Calculated results with some random noise added

With approximate HSE06, we obtain for As on Si's site next to Cl on C's site in 4H-SiC a 0/-1 thermodynamic level below the CBM of 0.13 eV.
With approximate HSE06, we obtain for a Si_Zr substitution beside a Sc_Zr substitution in monoclinic ZrO2 (P21/c) (remark: some electrons of Sc_Zr–Si_Zr(-2) may be the host's own; some electrons of Sc_Zr–Si_Zr(-3) may be the host's own) a charge transition level (-2/-3) below the conduction band minimum of -0.13 eV.